Estimates for ideal, clean interfaces

Calculations on P6/mmm YbSi2(10-11) on Pbcm TlF(100) with ML-r2SCAN+rVV10 (remark: this method failed a lab check: work of separation) yield a work of separation of 0.41 J/m².
With ML-r2SCAN+rVV10, we obtain for Im-3m W (110)/Fm-3m K2S (110) (remark: this method failed a lab check: work of separation) a work of separation of 1.06 J/m².
Calculations on Nb(110) on Mo2B(101) (CuAl2 structure) with ML-r2SCAN+rVV10 (remark: this method has passed no lab check, and failed one on pairs that react) yield a work of separation of 4.96 J/m².
Calculations on Cmcm ZrTe5 (010)/Cmc2_1 Cs2S3 (110) with ML-r2SCAN+rVV10 (remark: this method failed a lab check: work of separation) yield a work of separation of 0.23 J/m².
With ML-r2SCAN+rVV10, we obtain for I-42d AgInS2 (110)/Fm-3m Ba2MgWO6 (110) a work of separation of 0.68 J/m².
Calculations on Pm-3m CoAl (100)/P6_3/mmc NiAs (10-11) with ML-r2SCAN+rVV10 yield a work of separation of 4.33 J/m².
Calculations on Fd-3m La2Sn2O7 (100)/P2/c InNbO4 (110) with ML-r2SCAN+rVV10 yield a work of separation of 1.33 J/m².
Calculations on the interface between Ce (111) and InTaO4 (−111) with ML-r2SCAN+rVV10 (remark: this method failed a lab check: a work of adhesion's change between two substrates) yield a work of separation of 2.74 J/m².
With ML-r2SCAN+rVV10, we obtain for C2/m Nb2Se (100)/Ccce AuSn4 (001) a work of separation of 1.44 J/m².
Calculations on P6_3/mmc NbSe2 (0001)/P-3m1 La2O3 (01-11) with ML-r2SCAN+rVV10 (remark: this method failed a lab check: work of separation) yield a work of separation of 0.61 J/m².
With ML-r2SCAN+rVV10, we obtain for I4/mmm TiAl3(001) on F-43m GaP(100) (remark: this method failed a lab check: work of separation) a work of separation of 2.88 J/m².
Calculations on I-43m Ca4Al6O13 (100)/I4/mmm Sr3Ti2O7 (001) with ML-r2SCAN+rVV10 yield a work of separation of 1.34 J/m².
With ML-r2SCAN+rVV10, we obtain for Pm-3m Ti3InN (110)/Pm-3m MgPd (100) a work of separation of 4.07 J/m².
Calculations on Pbcn V2C (110)/Pa-3 ZnSe2 (110) with ML-r2SCAN+rVV10 (remark: this method failed a lab check: work of separation) yield a work of separation of 3.8 J/m².
Calculations on I41/amd Mo2N(001) on R-3m RbYS2(0001) with ML-r2SCAN+rVV10 (remark: this method failed a lab check: work of separation) yield a work of separation of 0.27 J/m².
Calculations on P6_3/mmc Ti3AlC2 (0001)/Pmc2_1 AlGaN2 (110) [wurtzite (10-10)] with ML-r2SCAN+rVV10 (remark: this method failed a lab check: work of separation) yield a work of separation of 3.85 J/m².